Compound, Symmetry, Functional, Cell volume per atom [A^3/atom]
Ca5Ni, #62, ML-r²SCAN, 35.2
Hf3MoAg2, #65, ML-r²SCAN, 19.1